ML estimates for known or invented materials (not first-principles results):

Compound & Space group & Method & Smallest eigenvalue of the unscreened plasma frequency tensor [eV] \\
\hline
CaAg2Al2 & P4/nmm & ML-r2SCAN & 4.74 \\
TeNi$_7$Sb$_2$ & P4/mmm & ML-r2SCAN & 3.19 \\
Sc$_6$PdAs$_2$ & P$\bar{6}$2m & ML-r2SCAN & 1.44 \\
Y$_3$Cu$_4$Si$_4$ & Immm & ML-r2SCAN & 2.55 \\
Hf5Ga4Si & P3m1 & ML-r2SCAN & 2.22 \\
Lu$_3$Zn$_8$As$_2$Au$_{12}$ & I$\bar{4}$m2 & ML-r2SCAN & 3.01 \\
Y$_8$GeSe$_3$S$_3$ & Cmcm & ML-r2SCAN+rVV10 & 2.08 \\
Co2PtGa3 & P4/mmm & ML-r2SCAN & 4.79 \\
Ba3Ag4Cd4 & Immm & ML-r2SCAN & 3.21 \\
Ca6La4Ti3Si10Rh & Cmm2 & ML-r2SCAN & 0.82 \\
Lu$_3$C$_2$Bi & P6$_3$/mmc & ML-r2SCAN & 1.05 \\
La6Au5Ge & Immm & ML-r2SCAN & 2.96 \\
Ti8Mg & I4/mmm & ML-r2SCAN & 2.10 \\
Mg3Pt2Zn & Pnma & ML-r2SCAN & 4.26 \\
Ba$_3$CaAl$_3$Ga$_6$Bi & Pm & ML-r2SCAN & 1.44 \\
Ca$_2$ScNi$_4$Ge$_3$ & P1 & ML-r2SCAN & 2.04 \\